ML-r2SCAN gives Ba9CaGe3S16 [P-1] a low-frequency dielectric constant of 13.8.

ML-r2SCAN gives amorphous SiO₂/HfO₂ with a mixed-oxide dipole layer (75% Cs, 25% Sm) (remark: a learned potential made the glass; this method failed a lab check; the HfO2 is largely crystalline) a Vth change of -1.802 V.

ML-r2SCAN predicts that Ti₃C [#182] has a room-temperature resistivity of 80 μΩ-cm.

ML-r2SCAN predicts that MgHf₄ScN₂ [#187] has a shear modulus G of 75 GPa.

ML-r2SCAN+rVV10 predicts that Ga(010) on Ti-ended Ti3SiC2(0001) (312 MAX structure) (remark: this method failed a lab check) has an ideal work of separation of 3.64 J/m².

ML-HSE06 gives Tl₃GdBr₆ [#5] an estimated band-gap energy of 4.07 eV.

ML-PBEsol predicts that NbRh₅Ga₄ [#123] has a bulk elastic modulus of 225 GPa.

ML-r2SCAN+rVV10 gives TlLiPbSe₂ [#38] an E_f of -0.78 eV per atom.

ML-r2SCAN gives the (010) surface of V₅Mn₆Si [#65] a specific surface energy of 2.18 J/m².

ML-G0W0 with spin-orbit coupling predicts that Hg₃Al₆Ge₂SiAs₁₂ [#23] has an estimated band-gap energy of 1.40 eV.

ML-HSE06 gives MgRuF₇ [#62] an estimated band-gap energy of 3.53 eV.

ML-r2SCAN predicts that LaMo₂Ga₂C [#123] has a room-temperature resistivity of 48 μΩ-cm.